Approximate values from a learned model for materials that may not exist.

When F6 Mg1 Pd1 in R-3, #148 is calculated with ML-r²SCAN, the static dielectric constant is 4.95.
When Hf4 La2 O12 Pb1 in Amm2, #38 is calculated with ML-HSE, the static dielectric constant is 45.2.
When Y4SiO8 in Pnma is calculated with ML-r²SCAN, the static dielectric constant is 14.2.
We ran ML-HSE on BaZnTi2O6 in Amm2 and found that its static dielectric constant is 20.9.